formula & functional & remark & formation energy [eV/atom] \\
\hline
a-Ga14Ge21Se51S14 (at.%) & ML-r²SCAN+D3 & a learned potential made the glass & -0.3 \\
amorphous Si48La44Y8 oxynitride with 20% N & ML-DFT-r2SCAN & a learned potential made the glass & -3.0 \\
amorphous S58As15Se27 & ML-r²SCAN+D3 & a learned potential made the glass & 0.0 \\
a-Ge31Si8As10Te42S9 (at.%) & ML-r²SCAN+D3 & a learned potential made the glass & 0.0 \\
a-Ge3Si16Se64S17 (at.%) & ML-r²SCAN+D3 & a learned potential made the glass & -0.2 \\
a-Si11Te29Se60 (at.%) & ML-r²SCAN+D3 & a learned potential made the glass & -0.1 \\
a-Ga8Ge13Se79 (at.%) & ML-r²SCAN+D3 & a learned potential made the glass & -0.1 \\
a-Ge27As6Te67 (at.%) & ML-r²SCAN+D3 & a learned potential made the glass & 0.1 \\
amorphous Sr53Ti33Si14 oxide & ML-DFT-r2SCAN & a learned potential made the glass & -3.2 \\
amorphous silicon aluminum scandium yttrium oxynitride (Al/(Si+Al+Sc+Y) = 0.23, Sc/(Si+Al+Sc+Y) = 0.12, Y/(Si+Al+Sc+Y) = 0.07, N/(N+O) = 0.06) & ML-DFT-r2SCAN & a learned potential made the glass & -3.0 \\
amorphous Y47Si34Al19 oxide & ML-DFT-r2SCAN & a learned potential made the glass & -3.4 \\
a-Ta18Te66S16 (at.%) & ML-r²SCAN+D3 & a learned potential made the glass & -0.2 \\
a-Ga3As26Te21S50 (at.%) & ML-r²SCAN+D3 & a learned potential made the glass & 0.0 \\
a-(Ta2O5)0.341(Al2O3)0.209(SiO2)0.341(TiO2)0.109 & ML-DFT-r2SCAN & a learned potential made the glass & -3.0 \\
a-As27Sb5Se68 (at.%) & ML-r²SCAN+D3 & a learned potential made the glass & 0.0 \\
amorphous Si44Ti30Al26 oxide & ML-DFT-r2SCAN & a learned potential made the glass & -3.0 \\
a-Ga16As36Te14S34 (at.%) & ML-r²SCAN+D3 & a learned potential made the glass & -0.2 \\
a-(SiO2)0.884(Al2O3)0.053(TiO2)0.063 & ML-DFT-r2SCAN & a learned potential made the glass & -2.9 \\
a-As45Se55 (at.%) & ML-r²SCAN+D3 & a learned potential made the glass & 0.0 \\
a-(SiO2)0.684(La2O3)0.316 & ML-DFT-r2SCAN & a learned potential made the glass & -3.3 \\
a-Ga9Ge45Te46 (at.%) & ML-r²SCAN+D3 & a learned potential made the glass & 0.0 \\
a-Ge14Si37Te49 (at.%) & ML-r²SCAN+D3 & a learned potential made the glass & 0.0 \\
a-(SiO2)0.521(Y2O3)0.212(TiO2)0.267 & ML-DFT-r2SCAN & a learned potential made the glass & -3.3 \\
a-Si7Sb31Se23S39 (at.%) & ML-r²SCAN+D3 & a learned potential made the glass & -0.3 \\
a-Ge11Si17Se57S15 (at.%) & ML-r²SCAN+D3 & a learned potential made the glass & -0.3 \\
a-Si10S90 (at.%) & ML-r²SCAN+D3 & a learned potential made the glass & -0.2 \\
a-(SiO2)0.595(MgO)0.324(Al2O3)0.081 & ML-DFT-r2SCAN & a learned potential made the glass & -2.9 \\
a-Ga6As44Se50 (at.%) & ML-r²SCAN+D3 & a learned potential made the glass & -0.1 \\
amorphous Si26Se41Te33 & ML-r²SCAN+D3 & a learned potential made the glass & -0.2 \\
a-(Ta2O5)0.56(Al2O3)0.44 & ML-DFT-r2SCAN & a learned potential made the glass & -3.0 \\
a-Si0.48Y0.48Ti0.04O1.392N0.246 & ML-DFT-r2SCAN & a learned potential made the glass & -3.1 \\
a-Ge10Sb12Se78 (at.%) & ML-r²SCAN+D3 & a learned potential made the glass & -0.1 \\